Estimates, from a fitted model

# ML-estimated static relative permittivity; ML-estimated Debye temperature θ_D [K]
rhombohedral BiCrSe2S (R-3m) | 33.2 214
Li3Yb(PO4)2 | 9.1 520
Sr2Zn3P2O14W2 | 11.0 339
Ama2 AsF3 | 8.3 183
Na0.97Li0.03ClO2 | 5.8 264
ZrCaSi3S9 | 10.8 305
CrBaH2O5 | 8.8 280
Sr2B5H2BrO10 | 7.5 451
Cs0.99Rb0.01O1.87 | 6.5 137
Sn5O10As2 | 13.7 275
PdPbO3 | 16.3 272
Sr5P3.42Nb0.58O15 | 9.6 430
Ru2ZnBa2O7 | 21.7 334
NdH3CSeO7 | 8.2 323
VRbSb2O8 | 12.2 346
strontium orthogermanate (Sr2GeO4) | 11.2 401
Na0.05Li3.07VO4 | 6.8 568
Tl2MnSi2O7 | 10.8 299
cubic Hg3Te0.4W0.6O6 (Ia-3) | 19.4 198
CaF3 | 8.2 374
Y0.92Sm0.08GeTaO6 | 18.9 479
Zn2Se3O8 | 10.7 283
Ba2MgSi1.98As0.02O7 | 8.6 424
orthorhombic NbTiEuO6 (Pnma) | 36.4 468
As4Li2O12Sr | 8.8 406
ZrSrSi3O9 | 8.0 558
Hg3Bi2PtO8 | 21.9 206
V4SnS8 | 14.8 350
Ni2TaScO6 | 16.4 527
NbPrCa2O6 | 30.4 470
Sn2LaKO6 | 18.6 511
SmNaSb2O7 | 16.2 479